cubic LiI(100) with a cubic Pt(111) overlayer
functional: ML-r²SCAN+rVV10
remark: this method failed a lab check
separation work: 0.84 J m⁻²

orthorhombic Sr3GeO(100) with a hexagonal TaS2(0001) overlayer
functional: ML-r²SCAN+rVV10
remark: this method failed a lab check
separation work: 1.67 J m⁻²

hexagonal InN(11-20) with a cubic MgAl2O4(100) overlayer
functional: ML-r²SCAN+rVV10
remark: this method failed a lab check
separation work: 2.38 J m⁻²

orthorhombic SrN6(113) with a cubic Ag(111) overlayer
functional: ML-r²SCAN+rVV10
remark: this method failed a lab check
separation work: 0.45 J m⁻²

hexagonal MnBi(10-10) with a cubic Ni3Ge(111) overlayer
functional: ML-r²SCAN+rVV10
remark: this method failed a lab check
separation work: 1.96 J m⁻²

orthorhombic Bi2S3(100) with an orthorhombic Ag2GeS3(100) overlayer
functional: ML-r²SCAN+rVV10
remark: this method failed a lab check
separation work: 0.29 J m⁻²

F-43m TiNiSn(110) on P-3m1 CaMg2Bi2(0001)
functional: ML-r²SCAN+rVV10
remark: this method failed a lab check
separation work: 1.65 J m⁻²

tetragonal Sr4P2O(001) with a monoclinic InNbO4(010) overlayer
functional: ML-r²SCAN+rVV10
remark: this method failed a lab check
separation work: 1.34 J m⁻²

Pnma CaZrO3(010) on Fd-3m Ca2Ta2O7(100), fit 2
functional: ML-r²SCAN+rVV10
remark: this method failed a lab check
separation work: 1.77 J m⁻²

orthorhombic Sr3Sn2O7(100) with an orthorhombic CaAg(010) overlayer
functional: ML-r²SCAN+rVV10
remark: this method failed a lab check
separation work: 0.94 J m⁻²

Fm-3m Ir(110) on Pm-3m HoTl(110)
functional: ML-r²SCAN+rVV10
remark: this method failed a lab check
separation work: 4.56 J m⁻²

GaFe3(100) [Pm-3m] with a cubic Ir(100) overlayer
functional: ML-r²SCAN+rVV10
remark: this method failed a lab check
separation work: 6.04 J m⁻²